ML estimates for known or invented materials (not first-principles results).

crystal, space group, case, theory, remark, ΔH_f (E_F = E_VBM + E_g/2) [eV]
K6Am(BO3)3, P21/c, "Mg on Am's site, in the growth that favours it most", ML-r²SCAN with HSE06 band edges, further charges may be stable, 0.88